{"formula": "O5Ta2", "sg": "Imma, No. 74", "xc": "ML-r2SCAN meta-GGA", "bandgap pressure coefficient αP [meV/GPa]": 13}